Machine-learning estimates, not calculations

At the ML-predicted hybrid DFT (HSE06) level, a nearest-neighbor Li$_{i}$–Li$_{i}$ pair in Ge-I (remark: shallow levels aren't counted) shows a transition level above valence band (+2/0) of 0.63 eV.
According to ML-predicted DFT (r2SCAN), vacancy-mediated chlorine diffusion on the nitrogen sublattice in B1 N1 in P6$_3$/mmc, #194 (hexagonal, q=-1) has a migration barrier of 5.65 eV.
At the surrogate hybrid DFT (HSE06) level, a nearest-neighbor Li$_{Be}$–Na$_{i}$ pair in alpha-BeO shows a binding energy (positive if they attract) (Fermi level at the conduction band's bottom) of -0.15 eV.
At the ML-predicted hybrid DFT (HSE06) level, a nearest-neighbor Mg$_{Hf}$–Nb$_{Hf}$ pair in Hf1 O2 in Pca2$_1$, #29 (remark: shallow levels aren't counted) shows a transition level below conduction band (-3/-4) of 0.2 eV.